Machine-learning estimates, not calculations

ML-estimated r2SCAN run on SiC (P63mc), vacancy-mediated fluorine diffusion, 4H, on C's site, paired with a vacancy of C, charge -1 finished: migration barrier = 3.81 eV